Machine-learning estimates, not calculations

ML-estimated DFT-HSE06 run on A-La2O3, carbon incorporated on the lanthanum sublattice paired with yttrium incorporated on the lanthanum sublattice (remark: shallow levels aren't counted) finished: (4+/3+) charge transition level below the CBM = 5.04 eV